Machine-learned estimates follow: all values approximate what the named method would give, and none is a calculation or measurement. Some random noise has been added.

Method: ML-predicted r2SCAN; property: film-substrate work of separation (including relaxation, with the impurity remaining on the surface where it is more stable); structure: Ni(001) in contact with Al2O3(11-20) (corundum structure) across an interface containing 5.6 atoms/nm² of O (remark: not checked against measurements); value: 1.3 J/m².
What does ML-predicted r2SCAN give for the separation energy per unit area (after relaxation, impurity kept on the side that minimizes the energy) of the Sc(0001)/sinoite-type Si2N2O(110) boundary decorated with 13.9 F atoms per square nanometre (remark: not checked against measurements)? about 1.2 J/m2.
Going by ML-predicted r2SCAN, the separation energy per unit area (after relaxation, impurity kept on the side that minimizes the energy) for Tl(0001) on Pd2Si(0001) (Fe2P structure) with C impurities at 4.8e14 cm⁻² trapped beneath the film (remark: not checked against measurements) should be about 1.07 J/m2.
In the ML-predicted r2SCAN description of the Ba(110)/Ni2Si(100) (Co2Si structure) junction incorporating 4.8 atoms of N per square nanometre (remark: not checked against measurements), the work of separation is 1.32 J/m2.
In the ML-predicted r2SCAN description of Ag(111)/SiO2(101) (α-cristobalite structure) with 9.8e14 H atoms per square centimetre between film and substrate (remark: not checked against measurements), the relaxed separation energy per unit area is about 0.0 J/m2.
Property: relaxed interfacial work of separation; system: the interface between Cr(110) and A-type sesquioxide-type La2O3(0001) containing a sheet density of 9.4e14 N atoms per cm² (remark: this method failed a lab check: a work of adhesion's change between two substrates); ML-predicted r2SCAN+rVV10 value: 1.3 J/m2.
Method: ML-predicted r2SCAN+rVV10; property: work of separation (relaxed, with the impurity staying on whichever surface gives the lower energy); structure: the Ir(001)/antifluorite-type Na2O(111) boundary decorated with 3.8 atoms of N per square nanometre (remark: this method failed a lab check: a work of adhesion's change between two substrates); value: 0.9 J/m².
The predicted interfacial work of separation (both surfaces relaxed, impurity retained by the one that binds it more strongly) for a layer of W(110) on a substrate of La2SiO5(-101) (X1 oxyorthosilicate structure) with 9.7e14 atoms/cm² of F sandwiched between them (remark: this method failed a lab check: a work of adhesion's change between two substrates), using ML-predicted r2SCAN+rVV10, is 1.45 J/m².
For a system consisting of Bi(0001) in contact with ZrSiO4(101) (zircon structure) across an interface containing Zr at a coverage of 2.00 ML (remark: not checked against measurements), the ML-predicted r2SCAN work of adhesion (energy per area to part the interface into relaxed surfaces, leaving the impurity where the energy is lower) is 1.8 J/m2.
Checked the ML-predicted r2SCAN relaxed work of separation for C49-type TiSi2(010) covered first with O at a dose of 1.4e15 cm^-2 and then with Au(111) (remark: not checked against measurements) and got 1.0 J/m2.
